| Formula | Space group | System | Functional | Remark | Defect's formation energy in mid-gap, under the growth that favours it [eV] |
|---|---|---|---|---|---|
| Ag3AlGa2Se6 | I-4, no. 82 | neodymium dopant on a silver site | an ML model of the study of a defect (r2SCAN+rVV10, against HSE06's band edges) | further charges may be stable | 2.1 |